Estimates, from a fitted model

For each compound: ML-estimated Young's modulus E [GPa]; ML-estimated shear modulus μ [GPa]
FeP8H4C4 35.2 14.4
H2STe2 (Cmc21) 22.9 9.0
MgZnSi (P63/mmc) 111 46.2
C3NTa3 461 190
GaSbO3 75 29.2
SrFe2As1.49P0.51 104 41.1
tristrontium dibismuthide 43.6 17.7
H2AlC0.51Ir0.49 134 54
Ni4Ge4.4N7.6 254 101
MnNbO6 62 25.9
In2Sb2TiZn 72 27.8
Ta0.4257Mn0.36Nb0.0043V0.21N 336 137
Nb0.916B1.92P0.08 518 212
C5NbTaTiVZr 463 192
Al20Ni2Y 124 45.7
Mn0.1Rh0.9 343 138